Estimated by a model fitted to DFT

1. wurtzite AlN (space group P63mc), Ge on Al's site next to W on Al's site: ML-estimated HSE06 hybrid DFT pair binding energy for (Ge_{Al}-W_{Al})⁺³ from Ge_{Al}⁺¹ + W_{Al}⁺² (isolated defects minus complex) -1.01 eV
2. α-GaN, Sn–Hf complex (Sn_{Ga}–Hf_{Ga}): estimated HSE06 hybrid DFT pair binding energy for (Hf_{Ga}-Sn_{Ga})⁰ from Hf_{Ga}⁺¹ + Sn_{Ga}⁺¹ + 2 e⁻ (isolated defects minus complex) -0.31 eV